formula  symmetry  functional  DD-r²SCANH Eg(min. direct) − Eg(fundamental) [eV]
BaIn2Te4  P212121  ML-DD-r2SCANH with spin-orbit coupling  0.128
Li2SrCaAl6N8  P42/m  ML-DD-r2SCANH with spin-orbit coupling  0.153
CsNaCl2  P4/nmm  ML-DD-r2SCANH with spin-orbit coupling  0.006
Na2Pd3O4  Immm  ML-DD-r2SCANH with spin-orbit coupling  0.169